Values estimated by a neural network (not simulated directly)

Crystal; Symmetry; Case; Theory; Remark; Result
amorphous Hf45Al45Y10 oxide; -; -; ML-r2SCAN+rVV10; a learned potential made the glass; elastic modulus 148 GPa
NaV2O4 (sodium vanadium oxide); C2/c; -; ML-HSE06 hybrid DFT; -; ion-clamped dielectric constant 5.2
Hf3Mn5Cu2Se8S4; Pc; -; ML-r2SCAN meta-GGA; -; r2SCAN-calculated ε_inf 9
wurtzite-stannite Cu2CdSiSe4(010)/monoclinic GdNbO4(110) junction; -; -; ML-r2SCAN+rVV10 with HSE06 band edges; 4f levels left out; valence band offset Ev(Cu2CdSiSe4) − Ev(GdNbO4) 1.7 eV
BaZnInGaRh; I4mm; -; ML-r2SCAN meta-GGA; -; ωp 4.3 eV
β-(AlxGa1−x)2O3 (x = 0.375)–β-AlxIn1−xGaO3 (x = 0.5) heterointerface on β-Al0.25In0.25Ga1.5O3(001); -; -; an ML model of a dielectric-dependent hybrid+SOC; this method failed a lab check; conduction band offset Ec(β-Al0.5In0.5GaO3) − Ec(β-Al0.75Ga1.25O3) -0.6 eV
Bi2S6O21; P-1; H_i, under the most favorable growth conditions for the defect; ML-r2SCAN+rVV10 with HSE06 band edges; further charges may be stable; formation energy for EF in the middle of the band gap 0.8 eV
Mg8Pt2Ge (magnesium platinum germanide); C2/m; -; ML-r2SCAN meta-GGA; -; ωp 4.7 eV
La2CrGdS5 (lanthanum chromium gadolinium sulfide); Cm; -; ML-r2SCAN meta-GGA; -; hole effective mass mh* 2.3 mₑ
interface between Zr and α-Ga2O3(0001); -; -; ML-r2SCAN with HSE06 band edges; this method failed a lab check; n-type SBH 0.0 eV
LiAl5Te8; P-42m; Ni on Li's site, in the growth that favours it most; ML-r2SCAN+rVV10 with HSE06 band edges; further charges may be stable; formation energy for EF in the middle of the band gap 0.6 eV
Hf2Si2Bi2PIr; P1; (100) surface; ML-r2SCAN meta-GGA; -; surface energy γ 0.7 J/m²
NaTaxSb1−xO3 (x = 0.25)–LaAlO3 heterointerface on SrTiO3(001); -; -; an ML model of a dielectric-dependent hybrid+SOC; this method failed a lab check; conduction band offset Ec(LaAlO3) − Ec(NaTa0.25Sb0.75O3) 1.7 eV
SmFeSi (samarium iron silicide); R3; -; ML-DFT (PBEsol); -; electrical resistivity at 300 K 199 micro-ohm cm
intermetallic Pt2Zn3Sn(102) surface; P21; -; ML-r2SCAN meta-GGA; -; Ead of H using r²SCAN -0.3 eV
β-AlGaO3–β-AlxIn1−xGaO3 (x = 0.75) heterointerface on β-Al1.5Ga0.5O3(−201); -; -; an ML model of a dielectric-dependent hybrid+SOC; this method failed a lab check; valence band offset Ev(β-AlGaO3) − Ev(β-Al0.75In0.25GaO3) -0.3 eV
amorphous SiO2/HfO2 stack with an oxide layer whose cations are 75% scandium and 25% tungsten; -; -; ML-r2SCAN meta-GGA; "a learned potential made the glass; this method failed a lab check; the HfO2 is largely crystalline"; Vt shift -0.12 V
AlAs0.8125Sb0.1875/CdS0.5Se0.4375Te0.0625 on InAs(001); -; -; ML-HSE06+SOC; this method failed a lab check; conduction band offset Ec(CdS0.5Se0.4375Te0.0625) − Ec(AlAs0.8125Sb0.1875) -0.7 eV
Ba7Sr7P22H8; Pbcm; -; ML-r2SCAN meta-GGA; -; low-frequency dielectric constant 14
monolayer GaSe on NiSi2(110); -; -; ML-r2SCAN+rVV10; -; unrelaxed work of separation W_sep 0.3 J/m²
bilayer Na2WSe4; -; -; ML-r2SCAN+rVV10; this method failed a lab check; reversible work of separation per unit interface area 0.24 J/m²
intermetallic SrZnCu2(001) surface; Cmcm; -; ML-r2SCAN meta-GGA; -; electron work function 3.3 eV
C12H14N2O2S2(001) surface; P-1; from the bulk band edges; ML-r2SCAN+rVV10; -; ionization potential 5.4 eV
Hf2NbTe; P4/mmm; -; ML-r2SCAN meta-GGA; without LO-TO splitting; highest-frequency Γ mode without LO–TO splitting 199 cm-1